Formula  Space group  System  Method  Remark  Result
(1 1 0) CoO2 surface  Pnnm, no. 58  -  ML-DFT (r2SCAN)  -  γ_surf 1.30 J m⁻²
CoGa2TeO8  Cmmm  (201) surface, from the bulk band edges  ML-hybrid DFT (HSE06)  -  ionization energy 8.28 eV
Zr2CuGa3  Cm  (201) surface  ML-DFT (r2SCAN)  -  γ_surf 1.66 J m⁻²
Ca4Fe3In  Pmm2  -  ML-DFT (r2SCAN)  -  unscreened plasma frequency 2.21 eV
interface of β-Al0.75In0.5Ga0.75O3 with β-(AlxGa1−x)2O3 (x = 0.375) (substrate: β-Al0.5Ga1.5O3(−201))  -  -  an ML model of a dielectric-dependent hybrid+SOC  this method failed a lab check  band offset CBM(β-Al0.75Ga1.25O3) − CBM(β-Al0.75In0.5Ga0.75O3) 0.46 eV
ZnTi2SnO6  Amm2  neutral O vacancy, O-rich  ML-DFT (r2SCAN)  -  energy of formation 4.97 eV
(1 -1 2) NbBe35O36 surface  P1, no. 1  -  ML-DFT (r2SCAN)  -  ionization energy 3.15 eV
amorphous Zn55Ga36Ca9 oxide  -  -  ML-r2SCAN+rVV10  a learned potential made the glass  mass density 5.11 g/cm^3
(1 0 2) MnMgO3 surface  Pnma, no. 62  from the bulk band edges  ML-DFT (r2SCAN)  -  ionization energy 7.11 eV
MgCdZn2S4  Pc  S migration by the vacancy mechanism, charge: -2, path: the easiest  ML-r2SCAN+rVV10 on a learned potential's paths  -  diffusion energy barrier 1.24 eV
interface between amorphous vanadium pentoxide and gallium nitride  -  -  ML-r2SCAN with hybrid band edges  a learned potential made the glass; this method failed a lab check  conduction band offset (V2O5 minus GaN) 0.59 eV
La(NH2)I2  Cmcm  (130) surface, from the bulk band edges  ML-hybrid DFT (HSE06)  -  ionization energy 6.44 eV
stack with a mixed oxide of rubidium (75%) and calcium (25%) between amorphous SiO2 and amorphous HfO2  -  -  ML-DFT (r2SCAN)  a learned potential made the glass; this method failed a lab check; the HfO2 is largely crystalline  Vt shift -1.921 V
(1 3 1) Sb6SnTe3Se2 surface  C2/m, no. 12  -  ML-DFT (r2SCAN)  -  work function Φ 4.27 eV
amorphous Ti39N47Zr14  -  -  ML-DFT (r2SCAN)  a learned potential made the glass  energy of formation from the elements -1.57 eV per atom
interface between amorphous Ge0.6Lu0.4O1.8 and 4H-SiC  -  -  ML-r2SCAN with hybrid band edges  a learned potential made the glass; this method failed a lab check  conduction band offset (Ge0.6Lu0.4O1.8 minus 4H-SiC) 0.07 eV
VTiTa2B8  P6/mmm, no. 191  -  ML-DFT (r2SCAN)  without LO-TO splitting  highest Γ-point phonon frequency 870 cm^-1
Li2CaBr4  Cmmm  -  ML-r2SCAN+rVV10  without LO-TO splitting  highest Γ-point phonon frequency 286 cm^-1
BiNi2InS6  R3  -  ML-r2SCAN+U  -  mh* 1.49 m_e
Pd  Fm-3m, no. 225  isolated Pt impurity  ML-DFT (r2SCAN)  -  solution energy relative to the elemental solute -0.10 eV
LaNbYb  Pmm2, no. 25  -  ML-DFT (r2SCAN)  -  ρ(300 K) 88 micro-ohm cm
CuNaBr2  P-4m2, no. 115  -  ML-DFT (r2SCAN)  -  G 6.3 GPa
Zr4Si3S  I4/mmm, no. 139  -  ML-DFT (r2SCAN)  -  bulk modulus B 130 GPa
Fm-3m potassium hexachlorostannate (100)/P4/nmm tin monoxide (001)  -  -  ML-r2SCAN+rVV10 with HSE06 band edges  -  band offset VBM(K2SnCl6) − VBM(SnO) -2.91 eV
(0 0 1) GaPdNi3La surface  P2/m, no. 10  -  ML-DFT (r2SCAN)  -  adsorption energy of OH calculated with the r²SCAN functional -1.57 eV
Cu4Ba3P2  P-3m1, no. 164  -  ML-DFT (r2SCAN)  -  ρ(300 K) 52 micro-ohm cm
Bi7Sn14Ni3Ga8Te30  I-4m2, no. 119  -  ML-r2SCAN+rVV10  -  estimated energy gap 0.00 eV
zinc telluride (001) contacted by strontium monosilicide  -  -  ML-r2SCAN with HSE06 band edges  this method failed a lab check  ΦBn 0.65 eV
(0 0 1) BiY surface  Fm-3m, no. 225  -  ML-DFT (r2SCAN)  -  work function Φ 3.98 eV
Cs3Y4TlTe4  C2/m  -  ML-DFT (r2SCAN)  -  unscreened plasma frequency 1.50 eV
interface of gallium antimonide with In0.625Al0.25Ga0.125As0.8125P0.1875 (substrate: GaAs(001))  -  -  ML-HSE06+SOC  this method failed a lab check  band offset VBM(GaSb) − VBM(In0.625Al0.25Ga0.125As0.8125P0.1875) 1.16 eV
MgCaSi2P4  I-4, no. 82  -  ML-DFT (r2SCAN)  -  estimated energy gap 1.49 eV